Read every value below as a machine-learned estimate of what the stated method would give, not as a calculation or measurement. Some random noise has been added.

Density functional theory with estimated r2SCAN puts the segregation energy (energy change on moving the dopant from inside the semiconductor to its most stable interface site) for C at an interstitial site at the interface between Mg and Si(111) (remark: an idealized interface) at -2.4 eV.
At the estimated r2SCAN+rVV10 level, the relaxed adhesion energy (work per area to split the interface, minimized over which surface keeps the impurity) for W(110) in contact with Fe2P-type Pd2Si(10-11) across an interface containing a sheet density of 8.2e14 O atoms per cm² (remark: this method has passed no lab check, and failed one on pairs that react) is about 1.7 J/m2.
The estimated HSE06 prediction for the neutral-state binding energy of the first-neighbour pair formed by one Na atom in place of a host Ge atom and substitutional Ga on the Si site in SiGe, ordered as zinc blende (the real alloy is random) is 0.9 eV.
According to estimated HSE06, the trap binding energy (last interstitial only, all species neutral, positive if trapped) for interstitial Zn bound to a dopant-vacancy complex of composition As3V in Ge (Fd-3m) equals 4.1 eV.
The estimated HSE06 number for the pair binding energy of Al occupying one Ge site as a nearest neighbour of one C atom in place of a host Ge atom in germanium (remark: all defects neutral) is 0.26 eV.
The value we adopt for the estimated r2SCAN best-site segregation energy of S substituting for Si at the interface between amorphous La0.9Ga0.1O1.5 and SiGe(001) (remark: an idealized interface; a learned potential made the glass) is -1.6 eV.
Modelling the N-on-Si substitution where Fe3Si meets Si(111) (remark: an idealized interface) with estimated r2SCAN, one finds that the minimum segregation energy (interface minus semiconductor interior, at the most favourable site) is -1.27 eV.
With exchange and correlation described by estimated HSE06, the neutral complex binding energy for a defect pair in bixbyite In2O3 with one B atom in place of a host In atom next to a single Te atom replacing O is 1.59 eV.
We report the estimated HSE06 defect-pair binding energy for the first-neighbour pair formed by La on the Si sublattice and substitutional F in Si (remark: all defects neutral) as 4.03 eV.
For Br on the S sublattice and Ni at a site normally held by W side by side in bulk 2H-WS2 (remark: all defects neutral), the binding energy at the estimated HSE06 level of theory is 2.4 eV.
This section concerns the nearest-neighbour configuration of substitutional Bi on the O site and one Se atom in place of a host O atom in BeO (P63mc), whose binding energy (energy released when two neutral defects form a neutral pair) in estimated HSE06 is 0.4 eV.
If you need the relaxed separation work for the Ag(111)/calcium hexaboride-type YB6(111) boundary decorated with 13.8 Mn atoms per square nanometre (remark: this method has passed no lab check, and failed one on pairs that react), estimated r2SCAN+rVV10 gives 3.15 J/m2.
In the estimated r2SCAN description of one P atom in place of a host Si atom at the interface of Ga (α-gallium) on Si(111) (remark: an idealized interface), the dopant segregation energy is about -1.2 eV.
Checked the estimated r2SCAN work of separation for Hf-ended orthorhombic perovskite-type SrHfO3(010) coated with Re(0001), with 0.73 ML of S at the boundary (remark: not checked against measurements) and got 0.1 J/m².
Estimated binding energy (separated minus paired, all defects neutral) for N substituting for O directly beside the Ti_i defect in bixbyite Sc2O3 (estimated HSE06): 4.2 eV.
